According to ML-r2SCAN+rVV10, a neutral In vacancy defect (Vac$_{In}$) in InPuO$_2$ (R$\bar{3}$m) (μ_In at the In-rich limit) has a formation energy of 0.56 eV.
According to ML-r2SCAN meta-GGA, a neutral Ba vacancy in BaCa2GaO4F (I4/mcm) (Ba-rich) has a formation energy of 9.32 eV.
According to ML-r2SCAN meta-GGA, a neutral S vacancy in Li7BiS2 (C2/m) (S-rich) has a formation energy of 4.94 eV.
According to ML-r2SCAN meta-GGA, a neutral Ag vacancy defect (Vac$_{Ag}$) in Ag$_5$YSe$_4$ (Immm) (μ_Ag at the Ag-rich limit) has a formation energy of 0.13 eV.
At the ML-r2SCAN+rVV10 level, a neutral Cu vacancy defect (Vac$_{Cu}$) in Cu$_2$AuAsTe$_4$ (I$\bar{4}$2m) (μ_Cu at the Cu-rich limit) shows a formation energy of 0.17 eV.
According to ML-r2SCAN meta-GGA, a neutral In vacancy defect (Vac$_{In}$) in In$_8$Pd$_4$Ca (I4/mmm) (μ_In at the In-rich limit) has a formation energy of 0.77 eV.
According to ML-r2SCAN+rVV10, a neutral Te vacancy defect (Vac$_{Te}$) in InSc$_2$Te (Cmcm) (μ_Te at the Te-rich limit) has a formation energy of 4.09 eV.
At the ML-r2SCAN+rVV10 level, a neutral S vacancy defect (Vac$_{S}$) in TiS$_3$ (P2$_1$/m) (μ_S at the S-rich limit) shows a formation energy of 0.42 eV.
At the ML-r2SCAN+U level, a neutral O vacancy defect (Vac$_{O}$) in BaMn$_2$Ir$_2$O$_8$ (R$\bar{3}$) (μ_O at the O-rich limit) shows a formation energy of 3.04 eV.
At the ML-r2SCAN meta-GGA level, a neutral Hf vacancy defect (Vac$_{Hf}$) in SnHfRh$_2$ (Fm$\bar{3}$m) (μ_Hf at the Hf-rich limit) shows a formation energy of 1.96 eV.
According to ML-r2SCAN meta-GGA, a neutral N vacancy defect (Vac$_{N}$) in Zr$_3$GaN$_4$ (C2/m) (μ_N at the N-rich limit) has a formation energy of 2.72 eV.
According to ML-r2SCAN meta-GGA, a neutral B vacancy defect (Vac$_{B}$) in YB$_2$ (P6/mmm) (μ_B at the B-rich limit) has a formation energy of 2.57 eV.
According to ML-r2SCAN meta-GGA, a neutral Zr vacancy defect (Vac$_{Zr}$) in AuAgZr$_2$ (P4mm) (μ_Zr at the Zr-rich limit) has a formation energy of 2.76 eV.
According to ML-r2SCAN meta-GGA, a neutral N vacancy in NaMo2N3 (P63/mmc) (N-rich) has a formation energy of 2.27 eV.
According to ML-HSE06+D3, a neutral S vacancy defect (Vac$_{S}$) in InGeS$_3$ (P$\bar{3}$1m) (μ_S at the S-rich limit) has a formation energy of 1.78 eV.
At the ML-r2SCAN meta-GGA level, a neutral O vacancy defect (Vac$_{O}$) in λ-MnO$_2$ (μ_O at the O-rich limit) shows a formation energy of 3.14 eV.